Surrogate-model predictions

formula	space group	case	method	result
hexagonal GaN	-	C_Ga–Liᵢ center	surrogate HSE06	E_bind for C_Ga⁺¹ + Liᵢ⁺¹ + 2 e⁻ -> (C_Ga–Liᵢ)⁰ (energy released on pairing) 0.95 eV
CuAu-type In₀.₅Ga₀.₅As	-	La_Ga–Niᵢ center, an ordered alloy	surrogate HSE06	E_bind for La_Ga⁰ + Niᵢ⁰ -> (La_Ga–Niᵢ)⁰ (energy released on pairing) 0.17 eV
BN	F-43m	Ga on B's site next to Lu on B's site	surrogate HSE06	E_bind for Ga_B⁰ + Lu_B⁺² -> (Ga_B–Lu_B)⁺² (energy released on pairing) 0.26 eV
monoclinic HfO2	P21/c	Be on Hf's site next to interstitial N	ML-estimated HSE06	E_bind for Be_Hf⁰ + Nᵢ⁺³ -> (Be_Hf–Nᵢ)⁺³ (energy released on pairing) 3.23 eV
ceria (CeO₂)	Fm3̄m, #225	Cᵢ–Cᵢ center	ML-estimated HSE06	E_bind for Cᵢ⁺⁴ + Cᵢ⁺⁴ -> (Cᵢ–Cᵢ)⁺⁸ (energy released on pairing) -1.88 eV
rutile (TiO₂)	-	Li_Ti–Te_O center	ML-HSE06	E_bind for Li_Ti⁻³ + Te_O⁰ -> (Li_Ti–Te_O)⁻³ (energy released on pairing) 0.43 eV
bixbyite In₂O₃	Ia3̄, #206	S_O–Naᵢ center	ML-HSE06	E_bind for Fermi energy at mid-gap (energy released on pairing) -0.41 eV
w-AlN	-	Fe_Al–Clᵢ center	surrogate HSE06	E_bind for Fermi energy at mid-gap (energy released on pairing) 0.87 eV
zinc-blende InP	F-43m	Sn on In's site next to interstitial K	ML-HSE06	E_bind for neutral defects (energy released on pairing) -0.28 eV
cubic Sc₂O₃	-	C_O–F_O center	ML-estimated HSE06	E_bind for neutral defects (energy released on pairing) 2.46 eV
monoclinic ZrO₂	-	N_O–Zn_Zr center	surrogate HSE06	E_bind for N_O⁺⁵ + Zn_Zr⁰ -> (N_O–Zn_Zr)⁺⁵ (energy released on pairing) 2.62 eV
B1 MgO	-	Hf_Mg–V_Mg center	ML-predicted HSE06	E_bind for Hf_Mg⁺² + V_Mg⁰ -> (Hf_Mg–V_Mg)⁺² (energy released on pairing) 0.63 eV
rutile SnO2	P42/mnm	Te on O's site next to interstitial H	ML-HSE06	E_bind for neutral defects (energy released on pairing) 0.27 eV
zinc-blende CdTe	-	substitutional W on the Cd site neighboring interstitial vanadium	surrogate HSE06	E_bind for Fermi energy at the conduction band edge (energy released on pairing) 0.49 eV
low quartz (SiO₂)	-	N_O–Oᵢ center	ML-predicted HSE06	E_bind for Fermi energy at the conduction band edge (energy released on pairing) -1.53 eV
ZB GaAs	-	F_As–Se_As center	surrogate HSE06	E_bind for F_As⁰ + Se_As⁺¹ -> (F_As–Se_As)⁺¹ (energy released on pairing) 0.48 eV